# Predictions of a model fitted to DFT for real and hypothetical materials (not first-principles results)

[ML-HSE06] parahopeite (Zn3(PO4)2·4H2O): predicted energy gap = 5.99 eV